Surrogate-model predictions

SrTl(110)/Zr5Al3C(10-10) interface; ML-predicted r2SCAN+rVV10; work of separation 1.91 J/m²
Ca2PI(0001)/Y3GaO6(110) interface; ML-predicted r2SCAN+rVV10; work of separation 0.28 J/m²